Machine-learning estimates, not calculations

* zincblende cadmium telluride (F-43m, cubic), In–Br defect pair (In_Cd–Br_Te): surrogate HSE06 hybrid DFT Eb (positive if bound) for (Br_Te-In_Cd)^{0} formed from Br_Te^{1+} + In_Cd^{1+} + 2 e⁻ 0.06 eV
* β-gallium oxide, N–C defect pair (N_O–C_O): surrogate HSE06 hybrid DFT Eb (positive if bound) for Fermi level at the conduction band minimum 0.42 eV
* diamond-cubic germanium, Li–Cl defect pair (Li_i–Cl_i): estimated HSE06 hybrid DFT Eb (positive if bound) for Fermi level at the conduction band minimum 0.46 eV
* zinc-blende GaP (F-43m), I on P's site next to N on P's site: ML-HSE06 hybrid DFT Eb (positive if bound) for neutral defects 0.33 eV
* sapphire (alumina), Ti–Na defect pair (Ti_Al–Na_Al): surrogate HSE06 hybrid DFT Eb (positive if bound) for neutral defects 3.78 eV
* wurtzite zinc oxide, vacancy–Mn defect pair (V_Zn–Mn_Zn): ML-estimated HSE06 hybrid DFT Eb (positive if bound) for neutral defects 1.5 eV
* monoclinic ZrO2 (P21/c), interstitial C next to interstitial O: ML-HSE06 hybrid DFT Eb (positive if bound) for (C_i-O_i)^{2+} formed from C_i^{4+} + O_i^{2-} 2.7 eV
* diamond cubic Si (Fd-3m), interstitial Mn next to interstitial N: surrogate HSE06 hybrid DFT Eb (positive if bound) for (Mn_i-N_i)^{1+} formed from Mn_i^{1+} + N_i^{0} 2.12 eV
* CuAu-type In0.5Ga0.5As, La–F defect pair (La_Ga–F_As), ordered alloy: ML-estimated HSE06 hybrid DFT Eb (positive if bound) for neutral defects 1.24 eV
* wurtzite aluminum nitride (P63mc, hexagonal), Ni–Zr defect pair (Ni_i–Zr_Al): ML-predicted HSE06 hybrid DFT Eb (positive if bound) for (Zr_Al-Ni_i)^{1-} formed from Zr_Al^{1-} + Ni_i^{0} 0.93 eV
* β-silicon nitride, S–C defect pair (S_N–C_Si): ML-predicted HSE06 hybrid DFT Eb (positive if bound) for Fermi level in the middle of the gap 1.84 eV
* alpha-quartz SiO2 (P3221), Al on Si's site next to N on O's site: ML-predicted HSE06 hybrid DFT Eb (positive if bound) for (Al_Si-N_O)^{1+} formed from Al_Si^{0} + N_O^{1+} 1.93 eV
* CaF2 (calcium fluoride) (Fm-3m, cubic), Na–Zr defect pair (Na_i–Zr_Ca): estimated HSE06 hybrid DFT Eb (positive if bound) for (Zr_Ca-Na_i)^{2+} formed from Zr_Ca^{1+} + Na_i^{1+} -0.16 eV
* ceria (CeO2), N–Si defect pair (N_i–Si_O): surrogate HSE06 hybrid DFT Eb (positive if bound) for (Si_O-N_i)^{3+} formed from Si_O^{2+} + N_i^{1+} 2.41 eV
* zincblende gallium arsenide (F-43m, cubic), Si–Al defect pair (Si_As–Al_Ga): ML-predicted HSE06 hybrid DFT Eb (positive if bound) for (Al_Ga-Si_As)^{1-} formed from Al_Ga^{0} + Si_As^{1-} -0.1 eV
* 4H-SiC (P63mc), As on Si's site next to interstitial Mn: ML-estimated HSE06 hybrid DFT Eb (positive if bound) for Fermi level in the middle of the gap -0.34 eV